ML-DFT-HSE06 predicts that Si2H6Se (space group P43212) has a refr. index of 1.78.